Neural-network predictions (not first-principles results)

[an ML model of a dielectric-dependent hybrid + spin-orbit coupling] interface of LaAlₓLu₁₋ₓO₃ (x = 0.75) with LaGaₓSc₁₋ₓO₃ (x = 0.5), coherently strained to (001)-oriented K₀.₅Ag₀.₅TaO₃ (remark: this method failed a lab check): valence band step from the second layer to the first layer = 0.21 eV
[an ML model of a dielectric-dependent hybrid + spin-orbit coupling] interface of SrZrₓHf₁₋ₓO₃ (x = 0.25) with PbSnO₃, coherently strained to (001)-oriented CaSnO₃ (remark: this method failed a lab check): valence band step from the second layer to the first layer = -0.99 eV
[an ML model of a dielectric-dependent hybrid + spin-orbit coupling] PbTiO3/NaNbO3 on SrTiO3(001) (remark: this method failed a lab check): valence band step from the second layer to the first layer = 1.28 eV
[an ML model of a dielectric-dependent hybrid + spin-orbit coupling] interface of AgNbO₃ with BaZrₓTi₁₋ₓO₃ (x = 0.5), coherently strained to (001)-oriented KNbO₃ (remark: this method failed a lab check): valence band step from the second layer to the first layer = 0.84 eV
[an ML model of a dielectric-dependent hybrid + spin-orbit coupling] interface of PbSnₓTi₁₋ₓO₃ (x = 0.5) with PbTiO₃, coherently strained to (001)-oriented AgSbO₃ (remark: this method failed a lab check): valence band step from the second layer to the first layer = -0.25 eV
[an ML model of a dielectric-dependent hybrid + spin-orbit coupling] interface of Ba₀.₅Sr₀.₅Sn₀.₂₅Ge₀.₇₅O₃ with BaₓPb₁₋ₓHfO₃ (x = 0.5), coherently strained to (001)-oriented PrScO₃ (remark: this method failed a lab check): valence band step from the second layer to the first layer = -0.51 eV
[an ML model of a dielectric-dependent hybrid + spin-orbit coupling] YScO3/Ba0.5Ca0.5Zr0.25Hf0.75O3 on KTa0.5Sb0.5O3(001) (remark: this method failed a lab check): valence band step from the second layer to the first layer = 0.59 eV
[an ML model of a dielectric-dependent hybrid + spin-orbit coupling] interface of β-Ga₂O₃ with β-Al₀.₇₅In₀.₅Ga₀.₇₅O₃, coherently strained to (2̄01)-oriented β-AlGaO₃ (remark: this method failed a lab check): valence band step from the second layer to the first layer = -0.36 eV
[an ML model of a dielectric-dependent hybrid + spin-orbit coupling] interface of KNbO₃ with PbTiO₃, coherently strained to (001)-oriented BiAl₀.₇₅Lu₀.₂₅O₃ (remark: this method failed a lab check): valence band step from the second layer to the first layer = -1.27 eV
[an ML model of a dielectric-dependent hybrid + spin-orbit coupling] interface of β-Al₀.₂₅In₀.₅Ga₁.₂₅O₃ with β-Al₁.₂₅In₀.₅Ga₀.₂₅O₃, coherently strained to (001)-oriented β-Al₀.₇₅Ga₁.₂₅O₃ (remark: this method failed a lab check): valence band step from the second layer to the first layer = 0.31 eV
[an ML model of a dielectric-dependent hybrid + spin-orbit coupling] interface of SrZrₓSn₁₋ₓO₃ (x = 0.5) with KₓNa₁₋ₓTaO₃ (x = 0.5), coherently strained to (001)-oriented SrHfO₃ (remark: this method failed a lab check): valence band step from the second layer to the first layer = -0.67 eV
[an ML model of a dielectric-dependent hybrid + spin-orbit coupling] interface of SrZrO₃ with AgSbO₃, coherently strained to (001)-oriented Ba₀.₅Pb₀.₅TiO₃ (remark: this method failed a lab check): valence band step from the second layer to the first layer = -1.01 eV
[an ML model of a dielectric-dependent hybrid + spin-orbit coupling] BiScO3/AgTaO3 on LaAl0.25Sc0.75O3(001) (remark: this method failed a lab check): valence band step from the second layer to the first layer = 0.14 eV
[an ML model of a dielectric-dependent hybrid + spin-orbit coupling] interface of β-Ga₂O₃ with β-(InₓGa₁₋ₓ)₂O₃ (x = 0.25), coherently strained to (001)-oriented β-Ga₂O₃ (remark: this method failed a lab check): valence band step from the second layer to the first layer = -0.12 eV
[an ML model of a dielectric-dependent hybrid + spin-orbit coupling] CaZr0.25Ti0.75O3/K0.5Ag0.5SbO3 on KTaO3(001) (remark: this method failed a lab check): valence band step from the second layer to the first layer = -0.57 eV
[an ML model of a dielectric-dependent hybrid + spin-orbit coupling] interface of PbTiO₃ with KₓNa₁₋ₓSbO₃ (x = 0.5), coherently strained to (001)-oriented YInO₃ (remark: this method failed a lab check): valence band step from the second layer to the first layer = 1.56 eV